Machine-learning estimates, not calculations

1. m-HfO2, Y–Li complex (Y_Hf–Li_Hf): estimated HSE06 (remark: shallow levels aren't counted) double acceptor level (-/2-) above E_v 1.4 eV
2. 4H-SiC, vacancy–Te complex (V_C–Te_C): ML-predicted HSE06 (remark: shallow levels aren't counted) acceptor level (0/-) above E_v 2.89 eV
3. ZB GaAs, H–P complex (H_i–P_Ga): estimated HSE06 (remark: shallow levels aren't counted) transition level (+/-) above E_v 1.26 eV
4. ZrSiO4 (No. 141), Zn–Cu complex (Zn_Si–Cu_Zr): surrogate HSE06 (remark: shallow levels aren't counted) donor level (+/0) above E_v 0.41 eV
5. α-GaN, Ni–In complex (Ni_i–In_Ga): ML-predicted HSE06 (remark: shallow levels aren't counted) double donor level (2+/+) above E_v 0.81 eV
6. wurtzite AlN (No. 186), Ni–Hf complex (Ni_i–Hf_Al): surrogate HSE06 (remark: shallow levels aren't counted) triple donor level (3+/2+) above E_v 0.41 eV
7. ordered Hf0.5Zr0.5O2 (No. 7), Be–Be complex (Be_Zr–Be_Hf), ordered alloy structure: ML-predicted HSE06 (remark: shallow levels aren't counted) donor level (+/0) above E_v 0.71 eV
8. monoclinic ZrO2 (No. 14), La–Ga complex (La_Zr–Ga_O): ML-predicted HSE06 (remark: shallow levels aren't counted) transition level (2+/0) above E_v 2.9 eV
9. alpha-Al2O3 (R-3c), Ga on Al's site next to interstitial Na: ML-HSE06 (remark: shallow levels aren't counted) transition level (+/-) above E_v 6.71 eV
10. diamond-cubic Ge, Ni–H complex (Ni_i–H_i): estimated HSE06 (remark: shallow levels aren't counted) transition level (+/-) above E_v 0.32 eV
11. zircon-type HfSiO4, Fe–F complex (Fe_i–F_O): ML-predicted HSE06 (remark: shallow levels aren't counted) triple donor level (3+/2+) above E_v 2.14 eV
12. Si-I, Li–Ag complex (Li_i–Ag_Si): surrogate HSE06 (remark: shallow levels aren't counted) acceptor level (0/-) above E_v 0.77 eV
13. beta-Ga2O3 (No. 12), Na–Ca complex (Na_Ga–Ca_Ga): ML-predicted HSE06 (remark: shallow levels aren't counted) double acceptor level (-/2-) above E_v 1.83 eV
14. molybdenite (MoS2) (No. 194), complex formed by a vanadium interstitial and an Al dopant on a Mo site: ML-estimated HSE06 (remark: shallow levels aren't counted) acceptor level (0/-) above E_v 0.62 eV
15. alpha-quartz SiO2 (P3221), As on Si's site next to Zn on Si's site: estimated HSE06 (remark: shallow levels aren't counted) donor level (+/0) above E_v 0.86 eV
16. rhombohedral LaAlO3 (R-3c), Mg on Al's site next to interstitial vanadium (V, which isn't a vacancy): estimated HSE06 (remark: shallow levels aren't counted) acceptor level (0/-) above E_v 4.5 eV